LaZr$_5$ScPd$_4$ (space group P6$_3$/mmc, hexagonal)
functional: ML-DFT-r2SCAN
plasma frequency: 2.6 eV

ScMgPt2Al2 (space group P-3m1)
functional: ML-DFT-r2SCAN
plasma frequency: 5.8 eV

HfNiZn (space group Pmmn, orthorhombic)
functional: ML-r²SCAN, from the Fermi surface
mean plasma frequency: 4.2 eV

Pd$_2$Pt$_4$Bi (space group C2/m, monoclinic)
functional: ML-DFT-r2SCAN
plasma frequency: 3.7 eV

Y$_6$Mn$_{12}$C$_7$Se$_3$N$_2$ (space group Pmm2, orthorhombic)
functional: ML-DFT-r2SCAN
plasma frequency: 1.5 eV

Co$_6$Te$_3$SeS$_2$ (space group C2/m, monoclinic)
functional: ML-DFT-r2SCAN
plasma frequency: 1.9 eV

Co5Pt (space group P-62m)
functional: ML-DFT-r2SCAN
plasma frequency: 5.9 eV

CoNi$_2$Pt$_7$ (space group P2/m, monoclinic)
functional: ML-DFT-r2SCAN
plasma frequency: 5.5 eV